{"formula": "Cd(NH₃)F₂", "sg": "Cm", "xc": "ML-DFT-HSE06", "predicted VBM–CBM gap [eV]": 4.92}
{"formula": "Cs₂NaUCo₂Br₅F₇", "sg": "P-1", "xc": "ML-DFT-HSE06", "predicted VBM–CBM gap [eV]": 2.93}
{"formula": "Ba5Hf3Zr2V10O40", "sg": "C2/c", "xc": "ML-G0W0 with spin-orbit coupling", "predicted VBM–CBM gap [eV]": 5.20}
{"formula": "ZnInAl2As3Te", "sg": "R3m", "xc": "ML-DD-r²SCANH with spin-orbit coupling", "predicted VBM–CBM gap [eV]": 1.64}
{"formula": "C₁₄H₁₈N₂Ni₂O₁₄", "sg": "P-1", "xc": "ML-DFT-HSE06", "predicted VBM–CBM gap [eV]": 4.02}
{"formula": "HgGeN2", "sg": "Pna21", "xc": "ML-DD-r²SCANH with spin-orbit coupling", "predicted VBM–CBM gap [eV]": 1.29}
{"formula": "Ac₃La₂Si₅Te₁₅", "sg": "R-3", "xc": "ML-DD-r²SCANH with spin-orbit coupling", "predicted VBM–CBM gap [eV]": 1.56}
{"formula": "LiPaTe₃", "sg": "P-1", "xc": "ML-DFT-HSE06", "predicted VBM–CBM gap [eV]": 1.26}
{"formula": "ordered RbI₀.₂Br₀.₈", "sg": "Immm", "xc": "ML-DFT-HSE06", "predicted VBM–CBM gap [eV]": 4.97}
{"formula": "Np₃Ta₄", "sg": "I-43d", "xc": "ML-DFT-HSE06", "predicted VBM–CBM gap [eV]": 0.00}
{"formula": "BaZn₂BeO₄", "sg": "I-42m", "xc": "ML-DFT-HSE06", "predicted VBM–CBM gap [eV]": 3.57}
{"formula": "Na₄Mg₅Ga₂SiP₈", "sg": "P1", "xc": "ML-HSEsol", "predicted VBM–CBM gap [eV]": 2.21}